Machine-learning estimates, not calculations

Formula  Method  Remark  Work of separation [J/m²]
Co2MnSn(100) (Fm-3m)/Ni3S2(10-11) (R32)  ML-predicted r²SCAN+rVV10  -  3.1
V3Sn(100) (Pm-3n)/PdGe(101) (Pnma)  ML-predicted r²SCAN+rVV10  -  3.1
Cu(110) (Fm-3m)/PdCoO2(01-12) (R-3m)  ML-predicted r²SCAN+rVV10  -  2.1
I4/mcm Ta5Ge3(101) on Fm-3m VH2(111)  ML-predicted r²SCAN+rVV10  -  3
Cu2SnTe3(010) (Imm2)/CeO2(110) (Fm-3m)  ML-predicted r²SCAN+rVV10  this method failed a lab check: work of separation  0.4
Pm-3m NiAl(110) on P-42m AgIn5Se8(001)  ML-predicted r²SCAN+rVV10  this method failed a lab check: work of separation  0.7
YSi(010) (Cmcm)/VN(100) (Fm-3m)  ML-predicted r²SCAN+rVV10  -  1.9
Ti2O(01-11) (P-3m1)/CuAu(001) (P4/mmm)  ML-predicted r²SCAN+rVV10  -  3.1